# Output of a DFT surrogate for known or invented materials (not simulated directly)

Task: estimate the ML-r2SCAN result for a film of Sb₃Pb on a-Al₂O₃, with 4.5 interfacial O atoms per nm² (remark: a learned potential made the glass; this method failed a lab check).
Answer: effective work function 4.98 eV

Task: estimate the ML-r2SCAN result for Ta3Ca on amorphous ZrO2 (remark: a learned potential made the glass; this method failed a lab check).
Answer: effective work function 3.55 eV

Task: estimate the ML-r2SCAN result for a film of Cd₃Sr on a-Al₂O₃ (remark: a learned potential made the glass; this method failed a lab check).
Answer: effective work function 3.37 eV

Q: What does ML-r2SCAN give for a film of MoOs on a-Al₂O₃ (remark: a learned potential made the glass; this method failed a lab check)?
A: The effective work function is 4.16 eV.